# Learned estimates of DFT results for possibly hypothetical materials

Calculations on germanium at the copper position (Ge$_{\mathrm{Cu}}$) in spinel SnInCuS$_{4}$ (space group Imma) with ML-r²SCAN+rVV10 with HSE06 band edges (remark: further charges may be stable) yield a (+1/0) defect level above the top of the valence band of 1.26 eV. Calculations on Cu$_{7}$Co$_{7}$Ti$_{3}$La$_{7}$Ge$_{16}$ (space group P4$_{2}$/nnm) with ML-DFT-r2SCAN yield a shear modulus of 65 GPa. Calculations on amorphous Sn46Sb29Te25 with ML-r²SCAN+rVV10 (remark: a learned potential made the glass) yield a tensile modulus of 33.7 GPa. Calculations on Rb2MgGeTe4 (space group I-42m) with ML-r²SCAN+rVV10 yield a B$_{0}$ of 20.4 GPa.